Properties predicted by machine learning for real and hypothetical materials (not first-principles results).

We ran ML-HSE06, on the structure from r²SCAN on Cr3 O8 Tl2 in P4bm and found that its high-frequency dielectric constant is 5.19.
When Os (0001) bonded to Pd2Si (0001) is calculated with ML-r²SCAN+rVV10 (remark: this method failed a lab check), the work of separation is 3.67 J/m2.
We ran ML-r2SCAN on a (100) slab of Mn1 Rh1 Ru1 Sb1 in F-43m and found that its WF is 4.12 eV.
We ran ML-HSE06 on Cs1 Eu1 F6 Rb2 in P21/c and found that its predicted bandgap is 5.14 eV.
When amorphous HfSiO4 on Ge is calculated with ML-r²SCAN with hybrid band edges (remark: a learned potential made the glass; this method failed a lab check), the conduction-band offset ΔEc (barrier for electrons) is 3.48 eV.
We ran ML-r2SCAN on the (111) surface of Rh13Pt3 in Amm2 and found that its ΔE_ads(CO) at the r²SCAN level is -2.30 eV.
We ran ML-r²SCAN+rVV10 on Ba (110) bonded to BeO (11−20) (remark: this method failed a lab check) and found that its work of separation is 0.51 J/m2.
We ran ML-HSE06 with spin–orbit coupling on the GaAsP (37.5% P)–AlAsSb (68.75% Sb) heterointerface on In0.4375Al0.5625As(001) (remark: this method failed a lab check) and found that its valence band offset ΔEv (positive if lower in AlAs0.3125Sb0.6875) is -0.14 eV.
When the La3S4/AlAs (001) contact is calculated with ML-r²SCAN with HSE06 band edges (remark: this method failed a lab check), the Ec − EF at the interface is 0.71 eV.
We ran ML-r²SCAN with HSE06 band edges on the Pt3In/Ge (100) contact (remark: this method failed a lab check) and found that its Ec − EF at the interface is 0.67 eV.
When F6 In2 Mn1 in R3m is calculated with ML-HSE06, the predicted bandgap is 3.35 eV.
When Mg8Zn2La in Immm is calculated with ML-r2SCAN, the ωp is 4.03 eV.
We ran ML-r2SCAN on Ge in Ni at 650 K and found that its ΔG_seg (bulk → GB) is -0.37 eV.
When a vacancy on the P sublattice in Ca5 Ge1 P2 in P21/c is calculated with ML-DD-RSH-CAM (remark: further charges may be stable), the acceptor level (0/-) above Ev is 1.26 eV.
When a film of YB6 (111) on Li3Sb (111) is calculated with ML-r²SCAN+rVV10 with HSE06 band edges (remark: this method failed a lab check), the Ec − EF at the interface is 0.85 eV.
When Be2 Cd1 Te3 in Fdd2 is calculated with ML-r²SCAN+rVV10, the conduction-band effective mass is 0.43 m₀.
When a (20-1) slab of Ag1 Ga1 Te3 Zn1 in Cm is calculated with ML-RPBE, the DFT-RPBE adsorption energy E_ads of O is 1.48 eV.
When a C-on-P substitution in Ca2 Cu1 P3 Zn2 in P63/mmc is calculated with ML-r²SCAN with HSE06 band edges (remark: further charges may be stable), the acceptor level (0/-) above Ev is 0.00 eV.
When Ca2 Cu1 O8 Sb2 in C2/m is calculated with ML-r²SCAN and HSE06, the low-frequency dielectric constant is 9.6.
When amorphous Ni-B-As (13 at.% B and 6 at.% As, balance Ni) is calculated with ML-r2SCAN (remark: a learned potential made the glass), the formation energy E_f is -0.05 eV/atom.
When Mo migration by the vacancy mechanism in CsMo(AsO4)2 in P-1 (charge: 2, path: the easiest) is calculated with ML-r²SCAN+U on a learned potential's paths, the migration energy is 2.13 eV.
When Al8 Ga1 Mo2 Rh1 in Imm2 is calculated with ML-r2SCAN, the ωp is 2.34 eV.
We ran ML-HSE06 with spin–orbit coupling on In0.125Ga0.875As0.1875Sb0.8125/In0.25Al0.1875Ga0.5625As0.5Sb0.5 on InP(001) (remark: this method failed a lab check) and found that its valence band offset ΔEv (positive if lower in In0.25Al0.1875Ga0.5625As0.5Sb0.5) is 0.36 eV.
We ran ML-r²SCAN+U on Mo2 Na1 O4 Rb1 in P2/m and found that its E_form is -1.84 eV/atom.
When Cu2TeS3 in R3 is calculated with ML-r²SCAN+rVV10, the hole effective mass mp* is 1.09 m₀.
We ran ML-r2SCAN on amorphous SiO2/HfO2 with an oxide layer of 75% Ti and 25% Ca (remark: a learned potential made the glass; this method failed a lab check; the HfO2 is largely crystalline) and found that its ΔVt is -0.266 V.
We ran ML-r²SCAN+rVV10 on O12 Tc1 Te2 V1 in P21 and found that its predicted bandgap is 1.83 eV.
When Rb migration by the vacancy mechanism in RbPrF4 in Pnma (charge: 1, path: the easiest) is calculated with ML-HSE06 on a learned potential's paths, the migration energy is 0.75 eV.
When the (10-3) surface of Ba3RaNb3PtN2O10 in Pm is calculated with ML-r2SCAN, the surface energy σ is 0.99 J/m2.
When BaCaYInTe4 in P2/m is calculated with ML-r2SCAN, the r2SCAN-BTE orientationally averaged lattice thermal conductivity at 300 K in the isotopically pure limit is 1.30 W/m-K.
We ran ML-r²SCAN, quasi-harmonic to first order on B4 Mn1 Re1 in R-3 and found that its r²SCAN orientation-averaged coefficient of linear thermal expansion at 300 K is 5.9 ppm/°C.
We ran ML-HSE06 on As2 Cs5 Li1 in P63/mmc and found that its predicted bandgap is 0.63 eV.